ML estimates for known or invented materials (not simulated directly)

ML-DFT-r2SCAN predicts that Y3Ba on amorphous HfO2 with 7 O/nm² between them (remark: a learned potential made the glass; this method failed a lab check) has an effective work function (EWF) of 3.25 eV.